These calculated values have been blurred a little, so none is exact

- ordered Hf₀.₅Zr₀.₅O₂ [Pc, No. 7], Y at the Zr position neighboring N at the O position, ordered arrangement of the alloy atoms: approximate HSE06 (remark: the host may rearrange around N_O–Y_Zr(+4); N_O–Y_Zr(+4) may not be converged; the host may rearrange around N_O(+5); N_O(+5) may not be converged) binding energy of the complex (N_{O}••••• + Y_{Zr}′ → (N_{O}–Y_{Zr})••••, > 0 is attractive) 0.42 eV
- Si, Zn on a lattice site neighboring Sb on a lattice site: approximate HSE06 binding energy of the complex (Sb_{Si}• + Zn_{Si}′ → (Sb_{Si}–Zn_{Si})×, > 0 is attractive) 0.99 eV
- InGaZnO4 [P2/m], Hf on In's site next to Si on Ga's site, an ordered alloy: approximate HSE06 binding energy of the complex (neutral pair from neutral constituents, > 0 is attractive) 0.11 eV
- AlN, Al monovacancy neighboring B at the Al position: approximate HSE06 (remark: B_Al–v_Al can rearrange into a lower defect; v_Al can rearrange into a lower defect) binding energy of the complex (B_{Al}× + V_{Al}• → (B_{Al}–V_{Al})•, > 0 is attractive) 0.23 eV
- monoclinic HfO₂, In at the Hf position neighboring Al at the Hf position: approximate HSE06 (remark: the host may rearrange around Al_Hf–In_Hf(0)) binding energy of the complex (neutral pair from neutral constituents, > 0 is attractive) 1.98 eV
- GaN, Ge at the Ga position neighboring Al at the Ga position: approximate HSE06 binding energy of the complex (neutral pair from neutral constituents, > 0 is attractive) 0.2 eV
- 4H-SiC, Cl at the C position neighboring C on the Si site: approximate HSE06 (remark: C_Si–Cl_C(-1) can rearrange into a lower defect; C_Si–Cl_C can rearrange into a lower defect) binding energy of the complex (Fermi energy at the conduction band edge, > 0 is attractive) 2.29 eV
- alpha-Al₂O₃ [R-3c, No. 167], Zn at the Al position neighboring Hf at the Al position: approximate HSE06 binding energy of the complex (Fermi energy at the valence band edge, > 0 is attractive) -0.2 eV
- hafnon (HfSiO₄), P at the Si position neighboring P at the Si position: approximate HSE06 binding energy of the complex (P_{Si}′ + P_{Si}• → (P_{Si}–P_{Si})×, > 0 is attractive) 0.08 eV
- zincblende Si₀.₅Ge₀.₅ [F-43m, No. 216], Ge monovacancy neighboring a Ge monovacancy, ordered arrangement of the alloy atoms: approximate HSE06 (remark: v_Ge–v_Ge(0) can rearrange into a lower defect; v_Ge(0) can rearrange into a lower defect) binding energy of the complex (V_{Ge}× + V_{Ge}× → (V_{Ge}–V_{Ge})×, > 0 is attractive) 1.89 eV
- beta-Ga₂O₃, O self-interstitial neighboring Zr at the Ga position: approximate HSE06 binding energy of the complex (Fermi energy at the conduction band edge, > 0 is attractive) 2.05 eV
- Si₂N₂O [Cmc2₁, No. 36], Si monovacancy neighboring F at the O position: approximate HSE06 (remark: the host may rearrange around F_O–v_Si(+1); v_Si can rearrange into a lower defect) binding energy of the complex (F_{O}• + V_{Si}× → (F_{O}–V_{Si})•, > 0 is attractive) 3.54 eV
- cubic Y2O3 [Ia-3], vacancy of O next to interstitial H: approximate HSE06 (remark: the atom fills the vacancy) binding energy of the complex (V_{O}•• + Hᵢ′ → (V_{O}–Hᵢ)•, > 0 is attractive) 2.19 eV
- GaAs, As monovacancy neighboring Se at the As position: approximate HSE06 (remark: Se_As–v_As can rearrange into a lower defect; v_As can rearrange into a lower defect) binding energy of the complex (Se_{As}• + V_{As}• → (Se_{As}–V_{As})••, > 0 is attractive) 0.25 eV
- monoclinic ZrO2 [P21/c], N on O's site next to a vacancy of O: approximate HSE06 binding energy of the complex (Fermi energy at the conduction band edge, > 0 is attractive) -0.05 eV
- GaP, Si at the Ga position neighboring O at the P position: approximate HSE06 binding energy of the complex (Fermi energy at mid-gap, > 0 is attractive) 0.11 eV
- diamond (C), Be on a lattice site neighboring B on a lattice site: approximate HSE06 binding energy of the complex (B_{C}′ + Be_{C}• → (B_{C}–Be_{C})×, > 0 is attractive) 2.05 eV
- diamond-cubic Ge [Fd-3m], B on Ge's site next to S on Ge's site: approximate HSE06 binding energy of the complex (Fermi energy at the valence band edge, > 0 is attractive) 0.34 eV
- rutile SnO2 [P42/mnm], N on O's site next to N on O's site: approximate HSE06 binding energy of the complex (N_{O}× + N_{O}× → (N_{O}–N_{O})×, > 0 is attractive) -0.45 eV
- quartz (SiO₂) [P3₂21, No. 154], P at the Si position neighboring Ge at the Si position: approximate HSE06 binding energy of the complex (Ge_{Si}× + P_{Si}• → (Ge_{Si}–P_{Si})•, > 0 is attractive) 0.01 eV
- beta-Si₃N₄ [P6₃/m, No. 176], interstitial O neighboring Si on the N site: approximate HSE06 (remark: Si_N–O_i(+3) can rearrange into a lower defect; the host may rearrange around Si_N–O_i(+3); Si_N–O_i can rearrange into a lower defect) binding energy of the complex (Si_{N}•• + Oᵢ• → (Si_{N}–Oᵢ)•••, > 0 is attractive) 4.41 eV
- MgO, Ga at the Mg position neighboring F at the O position: approximate HSE06 binding energy of the complex (neutral pair from neutral constituents, > 0 is attractive) 2.35 eV
- bixbyite In₂O₃, In monovacancy neighboring Ga at the In position: approximate HSE06 (remark: the host may rearrange around Ga_In–v_In(+1); the host may rearrange around v_In(+1)) binding energy of the complex (Ga_{In}× + V_{In}• → (Ga_{In}–V_{In})•, > 0 is attractive) 0.24 eV
- cubic Sc₂O₃ [Ia-3, No. 206], O monovacancy neighboring Mg at the Sc position: approximate HSE06 binding energy of the complex (Mg_{Sc}′ + V_{O}× → (Mg_{Sc}–V_{O})′, > 0 is attractive) -0.22 eV
- rhombohedral AlLaO₃, F at the O position neighboring F at the O position: approximate HSE06 binding energy of the complex (F_{O}• + F_{O}• → (F_{O}–F_{O})••, > 0 is attractive) -0.19 eV
- zircon (ZrSiO₄), N at the O position neighboring Al at the Si position: approximate HSE06 (remark: Al_Si–N_O(+4) has rearranged away from the named sites; N_O(+5) can rearrange into a lower defect; N_O(+5) may not be converged; the host may rearrange around N_O(+5)) binding energy of the complex (Al_{Si}′ + N_{O}••••• → (Al_{Si}–N_{O})••••, > 0 is attractive) 5.04 eV
- Cu₂O [Pn-3m, No. 224], O monovacancy neighboring Na at the Cu position: approximate HSE06 binding energy of the complex (Na_{Cu}× + V_{O}× → (Na_{Cu}–V_{O})×, > 0 is attractive) -0.06 eV
- zinc-blende ZnSe [F-43m], Cl on Se's site next to a vacancy of Zn: approximate HSE06 binding energy of the complex (Cl_{Se}• + V_{Zn}′′ → (Cl_{Se}–V_{Zn})′, > 0 is attractive) 1.54 eV